Machine-learning estimates, not calculations

Formula & Symmetry & Case & Method & Remark & Result \\
\hline
low quartz (SiO2) & - & pair made of As on the Si site and Hf on the Si site & ML-predicted HSE06 hybrid DFT & shallow levels aren't counted & trap level E_t − E_v (1-/1+) 4.12 eV \\
2H-WS2 & - & pair made of Mo on the W site and Si on the W site & ML-HSE06 hybrid DFT & - & binding energy for (Mo_W–Si_W)^{0} formed from Mo_W^{0} + Si_W^{0} (positive = bound) -0.18 eV \\
HfZrO4 & Pc & Mg on Zr's site next to interstitial Hf, an ordered alloy & ML-predicted HSE06 hybrid DFT & - & binding energy for E_F = E_v + E_g/2 (positive = bound) 2.55 eV \\
Si & - & pair made of a substitutional N dopant and a substitutional Na dopant & estimated HSE06 hybrid DFT & - & binding energy for neutral pair from neutral constituents (positive = bound) 2.51 eV \\
β-Ga2O3 & - & pair made of Fe on the Ga site and Mo on the Ga site & ML-predicted HSE06 hybrid DFT & - & binding energy for (Fe_Ga–Mo_Ga)^{3+} formed from Fe_Ga^{0} + Mo_Ga^{3+} (positive = bound) -0.03 eV \\
cubic ZnS & - & pair made of Li on the Zn site and the vanadium interstitial & estimated HSE06 hybrid DFT & - & binding energy for (Li_Zn–vanadium_i)^{1+} formed from Li_Zn^{1-} + vanadium_i^{2+} (positive = bound) 1.28 eV \\
Ge & - & pair made of a substitutional Bi dopant and a substitutional Cl dopant & ML-estimated HSE06 hybrid DFT & - & binding energy for (Bi_Ge–Cl_Ge)^{2+} formed from Bi_Ge^{1+} + Cl_Ge^{1+} (positive = bound) 0.91 eV \\
garnet Y3Al5O12 & - & O-vacancy-assisted migration of O-site S, net charge 0 & ML-r2SCAN meta-GGA & - & migration barrier 3.82 eV \\
GaAs & - & pair made of Na on the Ga site and Si on the Ga site & ML-HSE06 hybrid DFT & - & binding energy for E_F = E_v + E_g/2 (positive = bound) 0.69 eV \\
α-Al2O3 & R-3c & pair made of Ca on the Al site and In on the Al site & estimated HSE06 hybrid DFT & - & binding energy for neutral pair from neutral constituents (positive = bound) 0.15 eV \\
orthorhombic HfO2 & Pca21 & pair made of the Hf self-interstitial and the N interstitial & ML-HSE06 hybrid DFT & shallow levels aren't counted & trap level E_t − E_v (4-/3-) 5.96 eV \\
AlAs & - & Al-vacancy-assisted migration of Al-site Ga, triply negative & surrogate r2SCAN meta-GGA & - & migration barrier 1.95 eV \\